Properties predicted by machine learning for real and hypothetical materials (not simulated directly):

| crystal | symmetry | theory | interband ε_2 at 2 eV |
|---|---|---|---|
| La2Pt4AuBi3 | P-4m2 | ML-r²SCAN | 18 |
| Ga₂Pd₄AlSn₃ | P-4m2 | ML-r²SCAN | 19 |